Surrogate-model predictions

[ML-predicted HSE06] SiC, mobile interstitial Co carrying total charge +2, 4H: energy barrier for diffusion (excluding formation) = 2.47 eV
[ML-estimated HSE06] ZrO2 in P42/nmc, migration of interstitial Be, tetragonal, charge +2: migration barrier = 1.18 eV
[ML-predicted r2SCAN] NiSi in Pnma, magnesium hopping via vacancies, orthorhombic, on Si's site, paired with a vacancy of Si: activation energy for migration = 2 eV
[ML-estimated r2SCAN] MgO, P on the O site paired with a O vacancy carrying total charge -1, rock-salt: energy barrier for diffusion (excluding formation) = 4.93 eV